# Estimates from a network trained on simulations for known or invented materials

rhombohedral barium calcium selenide Ba₃Ca₅Se₈ in R3̄m, no. 166 was studied in ML-r²SCAN and r²SCAN+rVV10, where its highest polar longitudinal frequency equals 242 cm-1.

Within ML-r²SCAN+rVV10, rhombohedral Br1 P3 Sr5 in R3m, no. 160 is found to have an electron mass (in the ab plane) of 0.55 m_e.

orthorhombic magnesium chromium nitride Mg₃CrN₄ in Pnma, no. 62 was studied in ML-r²SCAN shifted to the HSE06 gap, where its direct absorption at 589 nm equals 0.0 per μm.

GaN (101̄0) with a Fe₃Si overlayer was studied in ML-r²SCAN with HSE06 band edges (remark: this method failed a lab check), where its hole barrier equals 2.25 eV.

orthorhombic copper tin oxide CuSnO₂ in Pmmm, no. 47 was studied in ML-r²SCAN+U, where its states at Fermi level with spin-orbit coupling equals 0.171 per eV per atom.

Within ML-r²SCAN, tetragonal zirconium scandium arsenide ZrSc₅As in P4/mmm, no. 123 is found to have a Debye temperature of 368 K.

monoclinic Bi1 O10 S1 Se2 U1 in C2/c, no. 15 was studied in ML-r²SCAN shifted to the HSE06 gap, where its efficiency of an ideal solar cell 0.5 μm thick by direct absorption equals 0.3 %.

monoclinic Ga1 In5 S6 Sn1 Te1 in P2₁/m, no. 11 was studied in ML-r²SCAN+rVV10 and r²SCAN, where its highest polar longitudinal frequency equals 356 cm-1.